ML estimates for known or invented materials (not first-principles results)

ML-r2SCAN meta-GGA predicts that MnNiPd2 [C2] has a plasma frequency ω_p of 4.23 eV.
ML-r2SCAN meta-GGA gives Ni2Ru4Pt3 intermetallic [C2/m] a plasma frequency ω_p of 4.05 eV.
ML-r2SCAN meta-GGA predicts that CrCo4Ir intermetallic [C2] has a plasma frequency ω_p of 3.77 eV.
ML-r2SCAN meta-GGA predicts that CaScGa8Ag2 [Cmcm] has a plasma frequency ω_p of 4.43 eV.
ML-r2SCAN meta-GGA gives Co3Cu2Pd4Pt15 [P4/mmm] a plasma frequency ω_p of 5.28 eV.
ML-r2SCAN meta-GGA gives thulium magnesium uranium sulfide (Tm10Mg3US16) [I4/mmm] a plasma frequency ω_p of 2.69 eV.
ML-r2SCAN meta-GGA predicts that TaMo7Ge8Si8 [P4mm] has a plasma frequency ω_p of 2.40 eV.
ML-r2SCAN meta-GGA gives CaGaAg intermetallic [P4/nmm] a plasma frequency ω_p of 5.05 eV.
ML-r2SCAN meta-GGA predicts that Ho3MnPt7 intermetallic [Cmcm] has a plasma frequency ω_p of 2.91 eV.
ML-r2SCAN meta-GGA gives indium gallium silver antimonide (In4Ga2Ag4Sb) [C2/m] a plasma frequency ω_p of 5.50 eV.
ML-r2SCAN meta-GGA gives MoAl6 [Cmcm] a plasma frequency ω_p of 3.24 eV.
ML-r2SCAN meta-GGA gives YSc15Zr4 [P4/mmm] a plasma frequency ω_p of 2.02 eV.